C₅H₆N₃NaO₇ [P2₁/m], (1 0 1) face, from the bulk band edges; ML-r²SCAN+rVV10; ionization potential (IP) 6.7 eV
Ag₂InAlSe₄ [I-4], Al–In exchange defect, charge: 0; ML-r2SCAN; ΔE for site exchange of a nearby atom pair 0.1 eV
C2H2N10Rb2 [P21/c], Rb vacancy; ML-r²SCAN with HSE06 band edges (remark: further charges may be stable); (+/0) level relative to the valence band maximum 0.7 eV
RhZr₅ [I4/mcm], (1 1 0) face; an ML model of the study of adsorption in HSE06+D4 (starting from r²SCAN's structures); adsorption energy ΔE_O calculated with HSE06+D4 -3.5 eV
MnP-structured platinum silicide (011) covered by platinum(111); ML-r²SCAN+rVV10 (remark: this method failed a lab check); work of separation (WoS) 3.6 J/m²
Ta₃Al₇Si₆ [P-62m]; ML-r2SCAN; bulk modulus B 131 GPa
amorphous Te66La34 oxide; ML-r2SCAN (remark: a learned potential made the glass); DC dielectric constant 18
rutile-structured zinc fluoride (100) covered by gallium(010); ML-r²SCAN+rVV10 with HSE06 band edges; Ec − EF at the interface 1.2 eV